Surrogate-model predictions

ML-estimated r2SCAN+rVV10 run on K(110) on PtCoO2(01−12) (delafossite structure) (remark: this method has passed no lab check, and failed one on pairs that react) finished: separation work = 1.22 J/m2
ML-estimated r2SCAN+rVV10 run on Pm-3m ScF3(110) on Ibam Ba2ZnAs2(010) finished: ideal work of separation (W_sep) = 0.49 J/m2
ML-estimated r2SCAN+rVV10 run on orthorhombic SrSn(010) on tetragonal Na2HgO2(001) (remark: this method failed a lab check: work of separation) finished: ideal work of separation (W_sep) = 0.7 J/m2
ML-estimated r2SCAN+rVV10 run on β′-NbRu(111) on tetragonal SrHBr(001) (remark: this method failed a lab check: work of separation) finished: ideal work of separation (W_sep) = 0.77 J/m2
ML-estimated r2SCAN+rVV10 run on A15 Nb3Au(111) on antiperovskite K3OI(100) (remark: this method failed a lab check: work of separation) finished: ideal work of separation (W_sep) = 2.08 J/m2
ML-estimated r2SCAN+rVV10 run on fcc Pd(111) on β-W(111) finished: ideal work of separation (W_sep) = 5.57 J/m2
ML-estimated r2SCAN+rVV10 run on orthorhombic Ca2Si(011) on orthorhombic Sc2S3(001) finished: ideal work of separation (W_sep) = 1.73 J/m2
ML-estimated r2SCAN+rVV10 run on cubic ScSe(100) on tetragonal YSi2(103) finished: ideal work of separation (W_sep) = 1.17 J/m2